{"compound": "GaAs/In0.625Al0.375As0.9375P0.0625 on AlAs0.9375P0.0625(001)", "method": "ML-HSE06 + spin-orbit coupling", "remark": "this method failed a lab check", "hole barrier from the first layer into the second [eV]": 0.01}
{"compound": "Lu₂OS₂", "space_group": "Pnma", "method": "ML-HSE06", "predicted band gap [eV]": 3.03}
{"compound": "amorphous Si88Zr12 oxynitride with 47% N", "method": "ML-r2SCAN", "remark": "a learned potential made the glass", "static dielectric constant": 7.6}
{"compound": "film of cubic BaSe (100) on orthorhombic AgCu₂PS₄ (110)", "method": "ML-r2SCAN+rVV10 with HSE06 band edges", "valence offset (film less substrate) [eV]": 0.14}
{"compound": "La₄Zn₃Mo₈Au₉", "space_group": "R-3m", "method": "ML-r2SCAN", "bulk modulus [GPa]": 130}
{"compound": "CaSr2Ni9", "space_group": "R3m", "method": "ML-r2SCAN", "bulk modulus [GPa]": 103}
{"compound": "I-42d AgInSe2(110) on R-3c LaAlO3(10-14), fit 2", "method": "ML-r2SCAN+rVV10 with HSE06 band edges", "valence offset (film less substrate) [eV]": 2.45}
{"compound": "NiSn₂", "space_group": "P6₄22", "system": "interchange of one Sn atom and one Ni atom, charge: 0", "method": "ML-r2SCAN", "energy to exchange two nearby atoms [eV]": 2.13}